{"formula": "magnesium indium sulfide", "sg": "Imma", "case": "Mg_S, in the growth regime where the defect forms most readily", "xc": "ML-r2SCAN with HSE06 band edges", "remark": "further charges may be stable", "defect formation energy E^f for a mid-gap Fermi level [eV]": 1.0}
{"formula": "Sr2RhTaO6", "sg": "I4/m", "case": "F_O, in the growth regime where the defect forms most readily", "xc": "ML-r2SCAN with HSE06 band edges", "remark": "further charges may be stable", "defect formation energy E^f for a mid-gap Fermi level [eV]": 1.4}
{"formula": "molybdenum diselenide", "sg": "P63/mmc", "case": "Ag_i", "xc": "an ML model of the study of a defect (r2SCAN+rVV10, against HSE06's band edges)", "remark": "further charges may be stable", "energy of formation of the defect with the Fermi energy at the gap centre, in the growth limit that favours it [eV]": 1.8}
{"formula": "BaTiO3", "sg": "R3m", "case": "N on O's site, in the growth that favours it most", "xc": "ML-r2SCAN with HSE06 band edges", "remark": "further charges may be stable", "defect formation energy E^f for a mid-gap Fermi level [eV]": 1.8}